Mg4ZrAg5 [I4/mcm] was studied in ML-r2SCAN, where its width of the hyperbolic frequency range equals 0.000 eV.